Machine-learning estimates, not calculations

estimated HSE06 gives Zn on Y's site next to interstitial H in bixbyite Y2O3 a binding energy (Fermi level at the conduction band's bottom) of -0.67 eV.
ML-HSE06 gives Ag on Hf's site next to Al on Hf's site in polar orthorhombic HfO2 (remark: shallow levels aren't counted) a transition level above valence band (-2/-3) of 2.15 eV.